compound  space group  case  theory  change of net moment [μB]
Co2TaYSb2  Pmn2_1  neutral Sb vacancy (V_Sb), Sb-rich growth conditions  ML-r2SCAN+rVV10  0.94
La2O2(CN2)  P-3m1  neutral C vacancy, C-rich  ML-DFT-r2SCAN  1.30
MnRu7O16  Immm  neutral Ru vacancy, Ru-rich  ML-DFT-r2SCAN  1.26
NiFeC2  Amm2  neutral Ni vacancy (V_Ni), Ni-rich growth conditions  ML-DFT-r2SCAN  0.01
LiInSeTe  Cc  neutral Se vacancy, Se-rich  ML-r2SCAN+rVV10  0.00
zinc germanium diphosphide  I-42d  neutral P vacancy (V_P), P-rich growth conditions  ML-DFT-r2SCAN  0.98
Sn2PtSr  Cmcm  neutral Pt vacancy (V_Pt), Pt-rich growth conditions  ML-DFT-r2SCAN  0.00
Al4BaSe7  Pmn2_1  neutral Se vacancy (V_Se), Se-rich growth conditions  ML-DFT-r2SCAN  0.00
RaSb2Te4  R-3m  neutral Ra vacancy, Ra-rich  ML-r2SCAN+rVV10  0.01
Zn3HgTe4  Pmn2_1  neutral Hg vacancy (V_Hg), Hg-rich growth conditions  ML-r2SCAN+rVV10  0.00
NiMg3C2  Ibam  neutral C vacancy (V_C), C-rich growth conditions  ML-DFT-r2SCAN  0.00
BaGeS3  R3  neutral Ba vacancy (V_Ba), Ba-rich growth conditions  ML-r2SCAN+U  0.00
Bi11Ag18Li  P-6  neutral Ag vacancy (V_Ag), Ag-rich growth conditions  ML-DFT-r2SCAN  0.00
TiLu2O5  Pnma  neutral O vacancy (V_O), O-rich growth conditions  ML-DFT-r2SCAN  0.01
Ta4Tl2O11  C222_1  neutral Tl vacancy (V_Tl), Tl-rich growth conditions  ML-DFT-r2SCAN  0.48
ZnSr2As2  I-4m2  neutral Zn vacancy (V_Zn), Zn-rich growth conditions  ML-r2SCAN+rVV10  0.00